crystal  space group  system  method  frequency below which heat is carried (90%) [cm-1]
Zn2Zr2Si2Te6Se3O  P-1  T = 300 K  ML-r²SCAN+rVV10  73.0
LaKO2  R-3m  T = 300 K  ML-r2SCAN  177
Fe8MnCd3O16  P-4m2  T = 300 K  ML-r²SCAN+U  167
MgLi2TeS  P3m1  T = 300 K  ML-r²SCAN+rVV10  113
Nd2Te3O12  P-3m1  T = 300 K  ML-r2SCAN  158
Mn3Tl3PtBr13  P1  at 300 K  ML-r²SCAN+U+rVV10  61.8
Cu7BaK3Se6  C2/m  T = 300 K  ML-r2SCAN  77
Os4La8Na3RbO24  C2/m  T = 300 K  ML-r2SCAN  120
Mn3Ga2Fe5Si6O24  P-4m2  at 300 K  ML-r²SCAN+U  188
ErVS4  I41/amd  at 300 K  ML-r2SCAN  114
V2Ta4O9  P-3c1  T = 300 K  ML-r²SCAN+U  125
Ga10Li10Te6Se9S5  P-1  T = 300 K  ML-r2SCAN  71.0
InCaW2O8  P-1  at 300 K  ML-r2SCAN  231
MnB2H8  I41/acd  T = 300 K  ML-r2SCAN  142
LaSc(AsO4)2  I-4  at 300 K  ML-r2SCAN  259
ZrHf2Ni3O9  I-42m  T = 300 K  ML-r2SCAN  199